Estimated by a model fitted to DFT

| formula | symmetry | system | theory | remark | result |
|---|---|---|---|---|---|
| monoclinic Ga₂O₃ | - | defect pair of an interstitial H atom and Ti on the Ga site | surrogate HSE | shallow levels aren't counted | transition level above valence band (+2/+1) 3.12 eV |
| wurtzite AlN | P6₃mc | defect pair of an interstitial vanadium atom and C on the N site | ML-estimated HSE | shallow levels aren't counted | transition level above valence band (+2/+1) 2.38 eV |
| β-SiC | - | defect pair of C on the Si site and Ba on the C site | estimated HSE | shallow levels aren't counted | transition level above valence band (+1/0) 1.15 eV |
| 2H-WSe₂ | - | defect pair of a vacancy on the W sublattice and Be on the W site | ML-estimated HSE | shallow levels aren't counted | transition level above valence band (-1/-2) 0.75 eV |
| tetragonal GeO₂ | - | defect pair of W on the Ge site and Sb on the Ge site | surrogate HSE | shallow levels aren't counted | transition level above valence band (+2/+1) 2.86 eV |
| diamond-cubic Ge | Fd3̄m | defect pair of an interstitial C atom and a monovacancy | surrogate HSE | shallow levels aren't counted | transition level above valence band (0/-1) 0.32 eV |
| cubic Y₂O₃ | Ia3̄ | defect pair of a vacancy on the O sublattice and Mo on the Y site | ML-predicted HSE | shallow levels aren't counted | transition level above valence band (-2/-3) 5.37 eV |
| monoclinic HfO₂ | - | defect pair of Na on the Hf site and La on the Hf site | estimated HSE | shallow levels aren't counted | transition level above valence band (0/-1) 0.85 eV |
| C | Fd-3m | interstitial Cr next to interstitial Mn | ML-estimated HSE | shallow levels aren't counted | transition level above valence band (+1/0) 3.71 eV |
| sapphire (Al₂O₃) | - | defect pair of Zn on the Al site and Fe on the Al site | estimated HSE | shallow levels aren't counted | transition level above valence band (-2/-3) 7.93 eV |
| bixbyite In₂O₃ | - | defect pair of Zr on the In site and Li on the In site | ML-estimated HSE | shallow levels aren't counted | transition level above valence band (+2/+1) 0.31 eV |
| β-Si₃N₄ | P6₃/m | defect pair of an interstitial Li atom and Li on the Si site | ML-estimated HSE | shallow levels aren't counted | transition level above valence band (-1/-2) 1.7 eV |
| zincite (ZnO) | - | defect pair of an interstitial Cl atom and Cu on the Zn site | ML-predicted HSE | shallow levels aren't counted | transition level above valence band (+1/0) 1.84 eV |
| cubic Sc₂O₃ | - | defect pair of an interstitial Be atom and N on the O site | estimated HSE | shallow levels aren't counted | transition level above valence band (+6/+4) 0.98 eV |
| zinc-blende InP | F4̄3m | defect pair of an interstitial F atom and Si on the In site | estimated HSE | shallow levels aren't counted | transition level above valence band (+2/0) 0.08 eV |
| monoclinic ZrO2 | P21/c | Ga on O's site next to interstitial vanadium (V, which isn't a vacancy) | ML-predicted HSE | shallow levels aren't counted | transition level above valence band (-1/-2) 4.48 eV |